Estimates, from a fitted model

# ML-estimated band gap energy [electronvolts]; ML-estimated total thermal conductivity [W/mK]
Lu6 S12 W1 (R-3): 1.79 1.71
Ba1 Dy5 H1 O9: 4.81 1.48
In0.6Y0.4Se: 1.13 1.43
Ag1 F6 Gd1 Rb2: 5.04 0.93
Co1 Ga1 S7 Sb3: 1.19 1.04
O5 Pd1 Sm2 Zn1: 2.21 2.39
Na2 O10 Pr2 Ti3: 3.39 1.84
Sb4ZnS7: 1.68 1.04
Sb0.03P2Ir0.97: 1.00 29.2
Eu1 Ga2 Rb3 Sb3 Te10: 0.85 0.466
Cs2 Se1: 3.26 0.78
RbAl5S8: 3.76 1.80
Sr0.5Pb0.5LaO2.012: 2.48 1.53
Nb2Tl4In4Se17: 1.33 0.492
Ag1 As1 Pd1 Se3 (P2_12_12_1): 0.95 0.52
Li0.19Cu1.81ZnSnS4: 1.47 3.16